| Crystal | Space group | System | Method | Remark | Result |
|---|---|---|---|---|---|
| Co5Ir2Pd8 | I4/m | - | ML-r2SCAN | - | bulk modulus B 201 GPa |
| Cu5Si2B | I4/mcm | B and Si on each other's sites, charge: 0 | ML-r2SCAN | - | formation energy of a pair of neighbouring anti-site defects 0.80 eV |
| non-crystalline 85.7CaO–14.3Al2O3 (mol%) | - | - | ML-r2SCAN+rVV10 | a learned potential made the glass | formation energy per atom -3.17 eV atom⁻¹ |
| Ni3B in contact with GaN(0001) | - | - | ML-r2SCAN | - | specific interface energy γi 1.94 J m-2 |
| non-crystalline 83ZrO2–10HfO2–7GeO2 (mol%) | - | - | ML-r2SCAN | a learned potential made the glass | low-frequency dielectric constant 22.4 |
| Mg2PN3(100)/Sr3BiN(100) heterojunction | - | - | ML-r2SCAN+rVV10 with HSE06 band edges | - | valence-band edge of the film above that of the substrate -2.02 eV |
| La5Mg4Rh4 | I4/m | - | ML-r2SCAN | - | estimated energy band gap 0.00 eV |
| Ti2AgBi2S3F5 | P-1 | (0 0 1) face, from the bulk band edges | ML-HSE06 | - | ionization energy 5.27 eV |
| YPtCuYb4 | P312 | - | ML-r2SCAN | - | shear elastic modulus 21.2 GPa |
| BaMnP2 | C2 | (20-1) surface | ML-r2SCAN | - | vacuum work function 3.27 eV |
| interface between a-Ta2O5 and ML WS2 | - | - | ML-r2SCAN with hybrid band edges | a learned potential made the glass; this method failed a lab check | conduction-band edge of the insulator above that of the semiconductor 0.65 eV |
| Cu15Al4Ge | P4/mmm | (1 1 1) face | ML-r2SCAN | - | γ_surf 1.54 J m-2 |